Machine-learning estimates, not calculations

With ML-estimated HSE06, we obtain for the first-neighbour pair formed by an interstitial F atom and the Y-on-Ga substitution in wurtzite GaN a pair binding energy at total charge +1 of 0.55 eV.